Estimated by a model fitted to DFT

- baddeleyite-type HfO2, Nb on Hf's site next to Nb on Hf's site: ML-predicted HSE06 (remark: shallow levels aren't counted) transition level above valence band (-1/-2) 4.8 eV